- CdNpCl6 (P-31m): ML-r²SCAN+rVV10 hole mass (in the ab plane) 16.0 m_e
- MgBe<sub>4</sub>C<sub>2</sub>HF (P6<sub>3</sub>mc): ML-r²SCAN hole mass (in the ab plane) 0.68 m_e